Estimates, from a fitted model

compound | ML-estimated direct band gap [eV]
C4H2OTe = 1.89
Sr₃Ag₂Ge₂Se₈ = 1.95
DyFe2O2 = 1.73
Cs2B2Pd = 1.71
BaC₀.₆Zr₀.₄O₃ = 5.40
Zr₀.₉₇Hf₀.₀₃NCl = 3.32
GaP₀.₉₃Sb₀.₀₇ = 2.14
cubic InAs₀.₉₆₃Sb₀.₀₃₇ [F4̄3m, cubic] = 0.56
NbAg₃Bi₆Se₁₃ = 0.68
Ba₀.₃₃Sr₀.₆₇TiO₃ = 3.74
CaPt₂Se₃ = 1.09
InSrMo₂O₈ = 4.79
Ge0.08Sn0.92S = 1.30
cubic C₂Se₃ [Ia3̄, cubic] = 2.26
As₀.₉₆Sn₀.₀₄ = 1.15
Ba₃ZnSiN₄ = 2.49